Output of a DFT surrogate.

Crystal	Symmetry	Functional	Bulk resistivity at room temperature [μΩ·cm]
HgNSc₃	Pm3̄m, #221	ML-PBEsol	38.1
In<sub>2</sub>AsTe<sub>3</sub>	Immm	ML-r2SCAN	53
Li2H2Sb3	Cmcm	ML-r2SCAN	36.3
Hg<sub>3</sub>Zn<sub>2</sub>MgY<sub>3</sub>La<sub>2</sub>	Cm	ML-PBEsol+SOC	126